Properties predicted by machine learning for materials that may not exist (not calculations):

We ran ML-r2SCAN+rVV10 on CH3PbNa3O7P2 (P21/m) (remark: without LO-TO splitting) and found that its highest optical phonon frequency at Γ is 3516 cm^-1. When the HfO2/Y3Bi interface is calculated with ML-r²SCAN (remark: a learned potential made the glass; this method failed a lab check), the effective gate work function φm,eff is 3.24 eV. When AuBr5Se (P2_1/c) is calculated with ML-r2SCAN+rVV10, the effective mass of electrons is 1.61 m0. We ran ML-r²SCAN on V3Sn2Al3 (Pmmm) and found that its estimated E_gap is 0.00 eV. When alpha-AlBaF5 is calculated with ML-r²SCAN, the effective mass (holes) is 15.5 m0. We ran ML-r2SCAN+rVV10 on a (01-18) slab of Ba3S4Se4Sr3Zn2 (R-3m) and found that its ionization potential (IP) is 4.58 eV. We ran ML-r²SCAN on Ag6GdO12SbTa2 (R32) and found that its optical permittivity ε_opt is 4.98. We ran ML-r²SCAN on a (110) slab of GeMgZn3 (P2_1/m) and found that its work function φ is 4.11 eV.